Task: estimate the ML-r2SCAN result for InSnSe3 in P-31m.
Answer: hole effective mass m_h* 0.88 m0

Q: What does ML-r²SCAN+rVV10 give for C16H14N2O5 in P-1, No. 2?
A: The hole effective mass m_h* is 9.5 m0.

Task: estimate the ML-r²SCAN+rVV10 result for CdGa2Se4 in I-4.
Answer: hole effective mass m_h* 0.86 m0

Task: estimate the ML-r2SCAN result for Ti2SnO5 in C2/c.
Answer: hole effective mass m_h* 1.32 m0

Q: What does ML-r2SCAN give for TlCuZrOS2 in Cmcm?
A: The hole effective mass m_h* is 0.91 m0.

Task: estimate the ML-r2SCAN result for MoNbScO7 in Cm, No. 8.
Answer: hole effective mass m_h* 4.2 m0

Task: estimate the ML-r²SCAN+rVV10 result for BiAl5P4 in P212121, No. 19.
Answer: hole effective mass m_h* 0.64 m0

Task: estimate the ML-r²SCAN+U result for VPaRbO4 in Imma, No. 74.
Answer: hole effective mass m_h* 11.9 m0